Estimates for ideal, clean interfaces

ML-predicted r2SCAN+rVV10 run on SnO(001) [P4/nmm] on top of Zn2SnO4(001) [Imma] [spinel (100)] finished: ideal work of separation = 0.64 J/m²
ML-predicted r2SCAN+rVV10 run on ZrW2(100) [Fd-3m] on top of Mo2N(001) [I4_1/amd] finished: ideal work of separation = 4 J/m²
ML-predicted r2SCAN+rVV10 run on Pt2Ge3(001) [Pnma] on top of Pt2Si(101) [I4/mmm] finished: ideal work of separation = 2.19 J/m²
ML-predicted r2SCAN+rVV10 run on Al(100) [Fm-3m] on top of InF3(11-20) [R-3c] (remark: this method failed a lab check: work of separation) finished: ideal work of separation = 1.54 J/m²
ML-predicted r2SCAN+rVV10 run on NiAl(110)/LaInO3(001) (remark: this method failed a lab check: a work of adhesion's change between two substrates) finished: ideal work of separation = 2.01 J/m²
ML-predicted r2SCAN+rVV10 run on YB4(001) [P4/mbm] on top of Fe2B(001) [I4/mcm] finished: ideal work of separation = 4.64 J/m²
ML-predicted r2SCAN+rVV10 run on R-3m TlSbTe2(10-14) on I4/mmm SnF4(001) finished: ideal work of separation = 0.26 J/m²
ML-predicted r2SCAN+rVV10 run on SiSe2(100) [Ibam] on top of CdAs2(110) [I4_122] finished: ideal work of separation = 0.32 J/m²
ML-predicted r2SCAN+rVV10 run on HfSi(210) [Pnma] on top of ThN(100) [Fm-3m] finished: ideal work of separation = 2.09 J/m²
ML-predicted r2SCAN+rVV10 run on Cu2HgSiTe4(001) [I-42m] on top of Ba2In2O5(100) [Ima2] finished: ideal work of separation = 2.04 J/m²
ML-predicted r2SCAN+rVV10 run on BaNbO3(110) [Pm-3m] on top of Mg(0001) [P6_3/mmc] finished: ideal work of separation = 0.94 J/m²
ML-predicted r2SCAN+rVV10 run on Fe(110)/Nb-ended Nb2AlC(0001) (remark: this method has passed no lab check, and failed one on pairs that react) finished: ideal work of separation = 5.1 J/m²
ML-predicted r2SCAN+rVV10 run on TaN(10-10) [P-6m2] on top of Nb3B2(111) [P4/mbm] finished: ideal work of separation = 3.33 J/m²
ML-predicted r2SCAN+rVV10 run on AlAs(111)A [F-43m] on top of MgBr2(0001) [P-3m1] finished: ideal work of separation = 0.29 J/m²
ML-predicted r2SCAN+rVV10 run on Al(001) on Sc-ended ScB2(11−21) (aluminium diboride structure) (remark: this method has passed no lab check, and failed one on pairs that react) finished: ideal work of separation = 2.09 J/m²
ML-predicted r2SCAN+rVV10 run on ZrTe(10-10) [P-6m2] on top of LaRh2(100) [Fd-3m] finished: ideal work of separation = 1.9 J/m²
ML-predicted r2SCAN+rVV10 run on YSi2(001) [I4_1/amd] on top of V3B2(201) [P4/mbm] finished: ideal work of separation = 3.44 J/m²
ML-predicted r2SCAN+rVV10 run on Im-3m V(111) on Im-3m Cr(110) finished: ideal work of separation = 4.1 J/m²
ML-predicted r2SCAN+rVV10 run on I41md NbP(103) on I4/mmm VNi3(112) finished: ideal work of separation = 3.94 J/m²
ML-predicted r2SCAN+rVV10 run on Fm-3m TbTe(100) on Pnma Cr3C2(101) finished: ideal work of separation = 2.19 J/m²
ML-predicted r2SCAN+rVV10 run on NiSb(0001) [P6_3/mmc] on top of PtSe2(0001) [P-3m1] finished: ideal work of separation = 2.09 J/m²
ML-predicted r2SCAN+rVV10 run on Sr2TiO4(001) [I4/mmm] on top of Y3TaO7(010) [C222_1] finished: ideal work of separation = 0.9 J/m²
ML-predicted r2SCAN+rVV10 run on Pt(100) [Fm-3m] on top of Ca2AsI(10-14) [R-3m] (remark: this method failed a lab check: work of separation) finished: ideal work of separation = 2.21 J/m²
ML-predicted r2SCAN+rVV10 run on Fe(110) [Im-3m] on top of Ni2B(211) [I4/mcm] finished: ideal work of separation = 4.74 J/m²
ML-predicted r2SCAN+rVV10 run on VB2(10-12) [P6/mmm] on top of YSe(100) [Fm-3m] finished: ideal work of separation = 2.3 J/m²
ML-predicted r2SCAN+rVV10 run on SrMg2Sb2(0001) [P-3m1] on top of V2MoO8(010) [Cmm2] finished: ideal work of separation = 1.43 J/m²
ML-predicted r2SCAN+rVV10 run on I4/mmm WSi2(001) on I4/mmm SnF4(001) (remark: this method failed a lab check: work of separation) finished: ideal work of separation = 1.45 J/m²
ML-predicted r2SCAN+rVV10 run on TbHg(111) [Pm-3m] on top of Ti3InN(111) [Pm-3m] finished: ideal work of separation = 2.83 J/m²
ML-predicted r2SCAN+rVV10 run on Ni2Si(100) [Pnma] on top of PtSi(011) [Pnma] finished: ideal work of separation = 3.13 J/m²
ML-predicted r2SCAN+rVV10 run on Ti2InN(10-10) [P6_3/mmc] on top of CaMg2Bi2(10-11) [P-3m1] (remark: this method failed a lab check: work of separation) finished: ideal work of separation = 0.65 J/m²
ML-predicted r2SCAN+rVV10 run on P42/mnm Ti2N(110) on Pnma PdGe(011) finished: ideal work of separation = 3.62 J/m²
ML-predicted r2SCAN+rVV10 run on P63/mmc Ho(0001) on R-3m PdCoO2(0001) finished: ideal work of separation = 5.9 J/m²